# Surrogate-model predictions for possibly hypothetical materials (not calculations)

1. Ta4Mn3Ru (Pmmm, no. 47): ML-r²SCAN transport spin polarization -3 %
2. ZrMnInPd (Pmmm, no. 47): ML-r²SCAN transport spin polarization 22 %